tetragonal YLaHfFe in P4mm, No. 99
functional: ML-r²SCAN
predicted band gap: 0.0 eV

a-SiO2-GeO2-HfO2 (molar ratio 66:21:13)
functional: ML-r2SCAN+rVV10
remark: a learned potential made the glass
formation energy: -2.8 eV/atom

orthorhombic CoB(001)/trigonal MgBr2(0001)
functional: ML-r2SCAN+rVV10 with HSE06 band edges
remark: this method failed a lab check
electron barrier: 1.6 eV

orthorhombic DyNbO2(SeO3)2 in Cmce, No. 64, (010) surface plane, from the bulk band edges
functional: ML-r²SCAN
remark: 4f levels left out
ionization potential: 7.1 eV

VTe2/monolayer PtSe2 junction
functional: ML-r2SCAN+rVV10
unrelaxed work of separation: 0.3 J/m²

LiLa3DyAgO7 in P2
functional: ML-HSE
remark: 4f levels left out
predicted band gap: 4.1 eV

orthorhombic CoRhAl3 in Cmcm, No. 63
functional: ML-r2SCAN+rVV10, quasi-harmonic to first order
mean linear thermal expansion at 300 K by r2SCAN: 9 10⁻⁶/K

AlTiW2O8 in P-1
functional: ML-r2SCAN+U
shear modulus: 108 GPa

orthorhombic BaCaGe2O6 in Pmn21, No. 31
functional: ML-r2SCANh
predicted band gap: 2.7 eV

tetragonal SrCu2SiS4 in I-42m, No. 121
functional: ML-r²SCAN
remark: without LO-TO splitting
highest zone-center phonon: 513 cm-1

monoclinic Li2HgSiTe2S2 in C2, No. 5
functional: ML-r²SCAN
predicted band gap: 1.8 eV

trigonal Pr2O2Se(0001)/trigonal SnS2(0001)
functional: ML-r2SCAN+rVV10
remark: this method failed a lab check
work of separation: 0.4 J/m²

Rb2GeCl5F in I4mm
functional: ML-r2SCAN+rVV10 and HSE06
static dielectric constant: 5.3

P-3m1 HfS2(0001) on Pm-3m KMgF3(100)
functional: ML-r2SCAN+rVV10 with HSE06 band edges
valence offset (film less substrate): 2.2 eV

monoclinic Ta6S(10-1)/triclinic HfZrO4(001) [baddeleyite (001)]
functional: ML-r2SCAN+rVV10 with HSE06 band edges
remark: this method failed a lab check
electron barrier: 1.1 eV

orthorhombic Na2PtO2 in Immm, No. 71
functional: ML-r²SCAN
remark: without LO-TO splitting
highest zone-center phonon: 569 cm-1

a-SiO2–Ta2O5–MgO (57.1 mol% SiO2, 24.2 mol% Ta2O5, 18.6 mol% MgO)
functional: ML-r²SCAN
remark: a learned potential made the glass
formation energy: -2.9 eV/atom

cubic PtAsP in P213, No. 198, (100) surface plane
functional: ML-r²SCAN
surface energy: 1.4 J/m2

orthorhombic BeNi4O5 in Immm, No. 71
functional: ML-r2SCAN+U and HSE06
electronic permittivity: 4.6

trigonal Th2C in P-3m1, No. 164
functional: ML-PBEsol with spin–orbit coupling
resistivity at 300 K: 36 μΩ cm

monoclinic Cs5Na3Mo4O16 in Pm, No. 6, cesium-on-sodium antisite defect
functional: ML-HSE
remark: further charges may be stable
transition level above valence band (+1/0): 1.2 eV

orthorhombic AgTiVO5 in Pmn21, No. 31
functional: ML-r2SCAN+U
shear modulus: 30 GPa

Al6Cu30AgAu7 in Amm2
functional: ML-r2SCAN, quasi-harmonic to first order
mean linear thermal expansion at 300 K by r2SCAN: 16 10⁻⁶/K

Mg3AlCd2AsSeS4 in Cmc21, (001) surface
functional: ML-r2SCAN+rVV10
ionization potential: 5.9 eV